Estimates, from a fitted model

# ML-estimated Debye temperature θ_D [K]; ML-estimated enthalpy of formation from the elements [eV/atom]; ML-estimated mean atomic volume [Å³]; ML-estimated highest phonon frequency [wavenumbers]; ML-estimated Young's modulus [gigapascals]
Ba0.92Ni4Sb7.93Sn4.07 is 263 -0.31 24 208 110
CaHo4Si2Ir is 262 -0.80 24 303 105
V0.13Nb0.87 is 272 -0.02 17.6 238 93
Mg3Rh4Si4 is 411 -0.73 14.9 438 185
CoS1.98O0.02 is 459 -0.53 14.3 431 155
GeScSe3 (R-3) is 221 -1.12 24 359 54
DyInNi is 247 -0.55 20 209 94
TmH2C7S9 is 212 -0.03 19.2 2450 18.5
NbS4Ti2 is 438 -1.48 17.1 417 151
Lu0.12Sc0.88MnSi (Pnma) is 456 -0.66 16.3 380 174
Hf2O7Sm2 is 459 -3.84 13.5 768 235
LaNi3Sn is 254 -0.48 17.1 246 111
Zr3Sb4Pd4 is 273 -0.83 22 213 109
AlGe4Ni2Pr4 is 309 -0.86 21 295 120
CuSb2Sc (P4/nmm) is 241 -0.60 21 216 78
B2LaNi3 is 450 -0.45 12.5 573 194